Properties predicted by machine learning for materials that may not exist

ML-r²SCAN predicts that tetragonal In2 Ti2 V1 (P4/mbm) has a states at Fermi level of 0.46 per eV per atom.